Estimates for ideal, clean interfaces

ML-predicted r2SCAN+rVV10 predicts that P4/mmm NbIr(101) on Pmn21 Te2SO7(010) (remark: this method failed a lab check: work of separation) has an interface separation energy of 0.91 J/m². ML-predicted r2SCAN+rVV10 predicts that the P4/nmm ThOS(001)/F-43m InP(110) interface has an interface separation energy of 0.78 J/m². ML-predicted r2SCAN+rVV10 gives the Ibam SiS2(010)/R-3m NaInS2(10-14) interface an interface separation energy of 0.28 J/m². ML-predicted r2SCAN+rVV10 predicts that the P63/mmc BaAgP(0001)/R3m InSe(0001) interface has an interface separation energy of 0.45 J/m². ML-predicted r2SCAN+rVV10 gives Y2Si2O7(111) with a Be(0001) overlayer (remark: this method failed a lab check: a work of adhesion's change between two substrates) a work of interfacial separation per unit area of 0.87 J/m². ML-predicted r2SCAN+rVV10 gives the I4/mcm Hf2Ge(211)/P212121 GeF2(011) interface (remark: this method failed a lab check: work of separation) an interface separation energy of 1.83 J/m². ML-predicted r2SCAN+rVV10 gives the Fd-3m YRh2(100)/R-3c LaAlO3(11-20) interface (remark: this method failed a lab check: work of separation) an interface separation energy of 1.74 J/m². ML-predicted r2SCAN+rVV10 predicts that Pm-3m TbMg(110) on Pm-3m HfIr3(111) has an interface separation energy of 3.57 J/m². ML-predicted r2SCAN+rVV10 gives the P63/mmc Nd(0001)/I-42d CuInS2(101) interface (remark: this method failed a lab check: work of separation) an interface separation energy of 2.36 J/m². ML-predicted r2SCAN+rVV10 gives the Pmn21 AgCd2GaS4(110)/Pmn21 Cu2MgSiSe4(110) interface an interface separation energy of 0.78 J/m². ML-predicted r2SCAN+rVV10 predicts that P6/mmm LaGa2(0001) on Pnma InSbS3(001) (remark: this method failed a lab check: work of separation) has an interface separation energy of 2.42 J/m². ML-predicted r2SCAN+rVV10 predicts that KCl(001) with an AgMg(110) overlayer (remark: this method failed a lab check: a work of adhesion's change between two substrates) has a work of interfacial separation per unit area of 0.34 J/m².